Estimates, from a fitted model

Each compound, then its ML-estimated lattice constant a [Å]
CsYS0.1Se1.9O6 [Pa-3]: 8.34
Ag0.465Si0.43Sn0.113Ge0.452S2 [I-42d]: 7.60
OMn2 [P63/mmc]: 3.706
WNd [Pm-3m]: 3.852
Ag2ReF6 [P-3m1]: 5.704
IrRb2Br6 [Fm-3m]: 10.65
LiGdSe2 [I41md]: 4.690
WPd3 [I4/mmm]: 3.876
Yb5S17Co4Ge6 [P4/mmm]: 5.995
Mn2Cs2S3O12 [P213]: 9.66
CaFe2Sb1.93P0.07 [I4/mmm]: 4.193
ZnLaSi [P6/mmm]: 4.258
FeSc0.1Ni0.9Sb6 [Im-3]: 9.78
Hf3Cs2OF12 [R-3m]: 7.76
Nd2Rh3Ag9As7 [P-6]: 9.43
Cs1.8Li0.2O [Fm-3m]: 7.03
PtCdI4 [P4/nmm]: 5.987
SnGe2Ru2 [P4/mbm]: 5.847
ErPt9.81Rh2.19 [I4/mmm]: 5.404
KAl [Fm-3m]: 8.29
ZnCsAs [P4/nmm]: 4.327
Na6RhP4 [P63mc]: 8.90
Ni5ZnC [P4/mmm]: 3.618
YAsAu [P63/mmc]: 4.263
ErCu6Ge6 [P6/mmm]: 6.32
Fe2Cl [I41/amd]: 3.911
TiPb0.53Si0.47Co2 [Fm-3m]: 6.188
Ca0.98Fe0.02Co2Si2 [I4/mmm]: 3.925
PbTl4Br6 [R-3c]: 9.67
Cd2Ge3Li8 [R3c]: 7.51
PrEr3Sb5 [P63/mcm]: 9.26
Ti0.51Cr0.49B2 [P6/mmm]: 3.090